Task: estimate the ML-r²SCAN result for a ReRu/a-HfSiO4 gate stack (remark: a learned potential made the glass).
Answer: unrelaxed W_sep 1.2 J m-2

Q: What does ML-r2SCAN+rVV10 give for a-B0.75La0.12Te0.09Zn0.04O1.53 (remark: a learned potential made the glass)?
A: The energy of formation ΔE_f is -2.5 eV atom⁻¹.

Q: What does ML-r2SCAN and r2SCAN+rVV10 give for BrGaHgSe [P3m1]?
A: The static dielectric constant ε_0 is 9.

Q: What does ML-r2SCAN+rVV10 give for AmMnNbPdTe8 [R-3m]?
A: The plasma frequency is 2.5 eV.